Estimates for ideal, clean interfaces

Fd-3m NdMg2(110)/P-3m1 SrZn2P2(0001) junction by estimated r2SCAN+rVV10 (remark: this method failed a lab check: work of separation) -> work of separation W_sep 1.71 J/m2
Fm-3m Pt(100)/C2/c Ba2ZnO3(001) junction by estimated r2SCAN+rVV10 (remark: this method failed a lab check: work of separation) -> work of separation W_sep 1.49 J/m2
Pnnm OsSb2(101)/P-31m Li2ZrF6(10-10) junction by estimated r2SCAN+rVV10 -> work of separation W_sep 0.38 J/m2
R32 Ni3S2(01-12) on Im-3m V(110) by estimated r2SCAN+rVV10 -> work of separation W_sep 4.11 J/m2
P63/mmc Tb(0001)/Fm-3m Co2MnGa(111) junction by estimated r2SCAN+rVV10 -> work of separation W_sep 4.25 J/m2
Fm-3m ScS(100)/P63/mmc Dy(10-10) junction by estimated r2SCAN+rVV10 -> work of separation W_sep 1.37 J/m2
P4/mmm MnIr(110)/Fd-3m La2Zr2O7(110) junction by estimated r2SCAN+rVV10 (remark: this method failed a lab check: work of separation) -> work of separation W_sep 1.23 J/m2
F-43m InAs(100)/Fdd2 Ba3P4(110) junction by estimated r2SCAN+rVV10 -> work of separation W_sep 1.03 J/m2
Pmmn Cu3Al(100)/Fddd Ag2SO4(001) junction by estimated r2SCAN+rVV10 (remark: this method failed a lab check: work of separation) -> work of separation W_sep 1.54 J/m2
Im-3m Fe(110)/R-3m Ba2PCl(10-14) junction by estimated r2SCAN+rVV10 (remark: this method failed a lab check: work of separation) -> work of separation W_sep 1.68 J/m2
P42/mnm IrO2(110)/P21/c Ag2SiS3(001) junction by estimated r2SCAN+rVV10 (remark: this method failed a lab check: work of separation) -> work of separation W_sep 0.86 J/m2
P-6m2 MoP(10-11)/Im-3m Mo(110) junction by estimated r2SCAN+rVV10 -> work of separation W_sep 4.67 J/m2
I4/mmm La2BiO2(101)/Pnma BiCuS2(100) junction by estimated r2SCAN+rVV10 (remark: this method failed a lab check: work of separation) -> work of separation W_sep 1.05 J/m2
I-42m Cu2CdSiTe4(110) on I-42m Cu2ZnSiTe4(110) by estimated r2SCAN+rVV10 -> work of separation W_sep 1.18 J/m2
I41/amd Sn(101)/Im-3m Na(100) junction by estimated r2SCAN+rVV10 -> work of separation W_sep 1.02 J/m2
P63/mmc C(0001)/P-6m2 ZrTe(11-20) junction by estimated r2SCAN+rVV10 -> work of separation W_sep 0.36 J/m2
F-43m ZnS(100)/Fm-3m NaCl(100) junction by estimated r2SCAN+rVV10 -> work of separation W_sep 0.5 J/m2
I-4 Ni3P(110)/Pm-3m ZrRu(100) junction by estimated r2SCAN+rVV10 -> work of separation W_sep 3.89 J/m2
Pm-3m AuZn(100)/Fd-3m PrMg2(100) junction by estimated r2SCAN+rVV10 -> work of separation W_sep 2.83 J/m2
P63/mmc Zr(10-11) on P-4m2 InGaSb2(001) [zincblende (100)] by estimated r2SCAN+rVV10 (remark: this method failed a lab check: work of separation) -> work of separation W_sep 2.49 J/m2
Fd-3m YPt2(111)/P63/mmc Ti2AlN(0001) junction by estimated r2SCAN+rVV10 -> work of separation W_sep 4.77 J/m2
I4/mcm Co2B(101)/P3121 Se(10-10) junction by estimated r2SCAN+rVV10 (remark: this method failed a lab check: work of separation) -> work of separation W_sep 2.46 J/m2
P21/m MoTe2(001)/P4/mmm TaRu(110) junction by estimated r2SCAN+rVV10 -> work of separation W_sep 1.74 J/m2
P-3m1 HfS2(0001) on Immm CsS(011) by estimated r2SCAN+rVV10 -> work of separation W_sep 0.31 J/m2